Compound  Symmetry  Theory  Resistivity times mean free path along best axis [×10⁻¹⁶ Ω m²]
Ba3Sr3Mg2Ge4  P-42m  ML-DFT (r2SCAN)  427
Zr4Sn2N  P21/m  ML-DFT (r2SCAN)  19.9
Ti3Ir4Ru2Rh  P4/mmm  ML-DFT (r2SCAN)  7.2
Y3Au2Zr2  Cmmm  ML-DFT (r2SCAN)  13.7
Zr8Cr  I4/mmm  ML-DFT (r2SCAN)  10.7
Os2TlAuN  P4/mmm  ML-DFT (r2SCAN)  9.5
Fe6Co6Ni7Ir7  P4/m  ML-DFT (r2SCAN)  11.3
Pr2PtP3  Pnma  ML-DFT (r2SCAN)  20.9
BaPtAl9  P63/mmc  ML-DFT (r2SCAN)  20.2
Sc8SiSe3O3  R-3m  ML-DFT (r2SCAN)  24.5
LaPtSi  P63/mmc  ML-DFT (r2SCAN)  10.3
MgMn6AlGe5  P-6m2  ML-DFT (r2SCAN)  20.6
Hf6CTl  P-31c  ML-DFT (r2SCAN)  24.7
Y2Zn3Ir2B4  Fmmm  ML-DFT (r2SCAN)  24.2
La3RhAuO  P21/m  ML-DFT (r2SCAN)  25.0
SrPtSb  P-6m2  ML-r²SCAN+rVV10  13.4
Y2NiV4As3  P-4m2  ML-DFT (r2SCAN)  23.8
Ba2AgZn3In4  P-4m2  ML-DFT (r2SCAN)  14.0
Ti4CoIr  Pmn21  ML-DFT (r2SCAN)  16.3
La2Ag4InBi3  P-4m2  ML-DFT (r2SCAN)  28.0
Pd3CuZn2  Cmmm  ML-DFT (r2SCAN)  11.2
Mg4CuPt2  R-3m  ML-DFT (r2SCAN)  12.2
Zr4CSb2P  P-3m1  ML-DFT (r2SCAN)  16.9
F2Mg2Zn  C2/c  ML-r²SCAN+rVV10  19.5